Neural-network predictions for known or invented materials.

With ML-r2SCAN+rVV10 with HSE06 band edges, we obtain for tetragonal BaS$_{3}$(100) grown on hexagonal CdS(10$\bar{1}$0) a valence offset (film less substrate) of 0.40 eV. With ML-r2SCAN+rVV10 with HSE06 band edges, we obtain for c-BN(110) grown on rhombohedral NaTmS$_{2}$(10$\bar{1}$4) (remark: 4f levels left out) a valence offset (film less substrate) of -1.41 eV. Calculations on hexagonal MoS$_{2}$(0001) grown on trigonal SrGeTeO$_{6}$(0001) with ML-r2SCAN+rVV10 with HSE06 band edges yield a valence offset (film less substrate) of 0.41 eV. With ML-r2SCAN+rVV10 with HSE06 band edges, we obtain for fluorite CaF$_{2}$(111) grown on tetragonal CuInS$_{2}$(101) a valence offset (film less substrate) of -4.67 eV. With ML-r2SCAN+rVV10 with HSE06 band edges, we obtain for P21/c HfO2(11-1) on Fd-3m La2Zr2O7(110) a valence offset (film less substrate) of 0.09 eV. With ML-r2SCAN+rVV10 with HSE06 band edges, we obtain for γ-Bi$_{2}$MoO$_{6}$(100) grown on monoclinic ZnWO$_{4}$(110) a valence offset (film less substrate) of 0.56 eV. Calculations on tetragonal Si$_{3}$Ge(112) [diamond structure (110)] grown on palmierite-type Sr$_{3}$V$_{2}$O$_{8}$(01$\bar{1}$2) with ML-r2SCAN+rVV10 with HSE06 band edges yield a valence offset (film less substrate) of 4.23 eV. With ML-r2SCAN+rVV10 with HSE06 band edges, we obtain for zinc-blende AlSb(110) grown on cubic CsAu(110) a valence offset (film less substrate) of 0.43 eV.